Formula & Space group & Theory & Frequency ω of the strongest infrared-active mode [cm⁻¹] \\
\hline
Cu1 S4 Y2 & P2$_1$/c & ML-r2SCAN & 219 \\
P2 S6 Tl2 & Immm & ML-r2SCAN & 582 \\
Br2 Cr3 F6 K2 & P2$_1$/c & ML-r2SCAN+U and HSE06 & 492 \\
F7 In1 Sn1 & P2$_1$ & ML-r2SCAN & 540 \\
ZnIn2OS3 & P1 & ML-r2SCAN+rVV10 and r2SCAN & 412 \\
Ni3SO6 & R3 & ML-r2SCAN+U and HSE06 & 684 \\
ScGa(BO3)2 & R-3 & ML-r2SCAN+rVV10 and r2SCAN & 1262 \\
Li1 O8 Ta3 & Fddd & ML-r2SCAN & 508 \\
ZnMg3O4 & I-42m & ML-r2SCAN & 478 \\
CuC$_6$N$_2$H$_4$SePt & Ima2 & ML-r2SCAN+rVV10 and r2SCAN & 1581 \\
Al1 F5 Na2 & Cmcm & ML-r2SCAN & 610 \\
Au1 Br3 K4 & Cmmm & ML-r2SCAN+rVV10 and r2SCAN & 119 \\
LiCAF (LiCAF) & - & ML-r2SCAN & 547 \\
AlVO3 & P21/m & ML-r2SCAN+U and HSE06 & 590 \\
Ca1 Co1 N3 & C2/m & ML-r2SCAN and HSE06 & 1837 \\
As4 In2 Ni1 Si1 & I-42m & ML-r2SCAN+rVV10 and r2SCAN & 385 \\
CaSc2Te4 & Pnma & ML-r2SCAN+rVV10 and r2SCAN & 177 \\
As$_2$S$_3$ (arsenic trisulfide) & Pnma & ML-r2SCAN+rVV10 and r2SCAN & 98 \\
Au2 Ca1 F8 & P4/mcc & ML-r2SCAN & 580 \\
Ni1 P2 Pb1 Se6 & P1 & ML-r2SCAN+rVV10 and HSE06 & 446 \\
As1 Cd1 Fe2 O9 Sb1 & Fd-3m & ML-r2SCAN+U and HSE06 & 495 \\
Ag2 C3 Cl1 La1 O9 & P2$_1$/m & ML-r2SCAN & 1490 \\
As2 Mn1 O6 & P-31m & ML-r2SCAN+U and HSE06 & 520 \\
CsYH10C9O6 & R-3m & ML-r2SCAN & 1913 \\
Ba2 Cl1 N1 & R-3m & ML-r2SCAN+rVV10 and r2SCAN & 141 \\
Ba2 O5 Te1 & Pnma & ML-r2SCAN & 431 \\
CaH$_2$ (calcium hydride) & Pnma & ML-r2SCAN & 609 \\
Ga12 Sb1 Se22 Sn4 & Pc & ML-r2SCAN+rVV10 and r2SCAN & 207 \\
Ag6Mo2O7BrF3 & P3m1 & ML-r2SCAN & 780 \\
Br1 Ca3 In1 S4 & I4/mcm & ML-r2SCAN+rVV10 and r2SCAN & 221 \\
Co1 Ge1 Li1 S4 & Imma & ML-r2SCAN & 327 \\